These calculated values have been blurred a little, so none is exact

With approximate HSE06, we obtain for Be on Ga's site next to Li on Ga's site in β-Ga2O3 a complex binding energy for total charge -2 of -0.46 eV.